Machine-learning estimates, not calculations

We ran estimated r²SCAN+rVV10 on the hexagonal TaB2 (0001)/tetragonal CoPt (100) interface and found that its work of separation per unit area is 5.85 J/m².

When the hexagonal HfB2 (0001)/γ-KNO3 (11-20) interface is calculated with estimated r²SCAN+rVV10 (remark: this method failed a lab check: work of separation), the work of separation per unit area is 4.84 J/m².

When the Al2SiO5 (001) (andalusite type)/Ca (001) interface is calculated with estimated r²SCAN+rVV10 (remark: this method failed a lab check: a work of adhesion's change between two substrates), the interface separation energy is 1.76 J/m².

We ran estimated r²SCAN+rVV10 on the tetragonal ZrSiS (001)/cubic FeNi3 (100) interface and found that its work of separation per unit area is 2.57 J/m².

We ran estimated r²SCAN+rVV10 on the cubic RhSi (110)/orthorhombic BaAu2P4 (001) interface (remark: this method failed a lab check: work of separation) and found that its work of separation per unit area is 1.78 J/m².

We ran estimated r²SCAN+rVV10 on the tetragonal PdHg (101)/tetragonal NbP (001) interface and found that its work of separation per unit area is 3.18 J/m².

We ran estimated r²SCAN+rVV10 on the rhombohedral BaSiF6 (11-20)/cubic Cs2PtCl6 (111) interface and found that its work of separation per unit area is 0.26 J/m².

When the orthorhombic Ir2Si (100)/ζ-Fe2N-type W2C (010) interface is calculated with estimated r²SCAN+rVV10, the work of separation per unit area is 5.56 J/m².

We ran estimated r²SCAN+rVV10 on the orthorhombic Cu2GeTe3 (121)/D8m W5Si3 (101) interface and found that its work of separation per unit area is 2.51 J/m².

We ran estimated r²SCAN+rVV10 on the hexagonal TaSi2 (0001)/cubic YN (100) interface (remark: this method failed a lab check: work of separation) and found that its work of separation per unit area is 1.8 J/m².

We ran estimated r²SCAN+rVV10 on the face-centered cubic Al (111)/cubic YMg (100) interface and found that its work of separation per unit area is 2.41 J/m².

We ran estimated r²SCAN+rVV10 on the hexagonal Hf5Ge3 (10-11)/orthorhombic GeSe (100) interface (remark: this method failed a lab check: work of separation) and found that its work of separation per unit area is 2.16 J/m².